ML estimates for real and hypothetical materials:

Formula & Symmetry & System & Method & Remark & Result \\
\hline
amorphous Si71La22Sr7 oxynitride with 34% N & - & - & an ML model of a learned potential & - & mass density ρ_m 3.77 g/cm3 \\
β-Al₀.₇₅Ga₁.₂₅O₃/β-Al₀.₇₅In₀.₂₅GaO₃ interface, pseudomorphic on β-Al₁.₂₅In₀.₅Ga₀.₂₅O₃(2̄01) & - & - & an ML model of a dielectric-dependent hybrid+SOC & this method failed a lab check & E_c(β-Al₀.₇₅In₀.₂₅GaO₃) - E_c(β-Al₀.₇₅Ga₁.₂₅O₃) -0.02 eV \\
NaCu2H3S2O10 & C2/m & - & ML-r²SCAN+U & - & bulk modulus B 62 GPa \\
Pt4Ga7 & Fd-3m & - & ML-DFT-r2SCAN & - & shear modulus 26.2 GPa \\
Fm-3m La(100) on Cmcm V2B3(010) & - & - & ML-r²SCAN+rVV10 & this method failed a lab check & interfacial work of separation 2.92 J m-2 \\
GaAs₀.₈₁₂₅Sb₀.₁₈₇₅/Si₀.₁₂₅Ge₀.₈₇₅ interface, pseudomorphic on Si₀.₂₅Ge₀.₇₅(001) & - & - & ML-HSE06+SOC & this method failed a lab check & E_c(Si₀.₁₂₅Ge₀.₈₇₅) - E_c(GaAs₀.₈₁₂₅Sb₀.₁₈₇₅) 0.07 eV \\
BaZrC12 & Fm-3m & - & ML-DFT-r2SCAN & - & ħω_p 5.10 eV \\
amorphous Zr55Ti45 oxynitride with 23% N & - & - & ML-r²SCAN with HSE06's shift & a learned potential made the glass; this method failed a lab check & predicted Tauc-plot optical bandgap 3.36 eV \\
LiTaF₆ & R3̄ & Hf atom occupying a Ta lattice site (Hf_Ta) & ML-r²SCAN with HSE06 band edges & further charges may be stable & (0/1-) charge transition level above the VBM 3.42 eV \\
amorphous Si72Ca28 oxynitride with 29% N & - & - & ML-DFT-r2SCAN & a learned potential made the glass & static relative permittivity 8.1 \\
Cmcm InPO4(112) on R-3m Pt3Te4(0001) & - & - & ML-r²SCAN+rVV10 & this method failed a lab check & interfacial work of separation 0.42 J m-2 \\
single-layer ZrNCl contacted by NiSi₂(111) & - & - & ML-r²SCAN+rVV10 with HSE06 band edges & this method failed a lab check & n-type SBH 0.25 eV \\
P(010) (Cmce)/BaSb₂O₆(112̄0) (P3̄1m) interface & - & - & ML-r²SCAN+rVV10 & this method failed a lab check & interfacial work of separation 0.48 J m-2 \\
RbAu(110) (Pm3̄m)/ZnO(112̄0) (P6₃mc) stack & - & - & ML-r²SCAN+rVV10 with HSE06 band edges & - & E_v(RbAu) - E_v(ZnO) 2.28 eV \\
CaSnO₃(0001) (R3̄)/SrSnO₃(010) (Pnma) stack & - & - & ML-r²SCAN+rVV10 with HSE06 band edges & - & E_v(CaSnO₃) - E_v(SrSnO₃) -0.95 eV \\
Dy₃MgAlCu₄Pd₃ & I4mm & - & ML-DFT-r2SCAN & - & shear modulus 31.0 GPa \\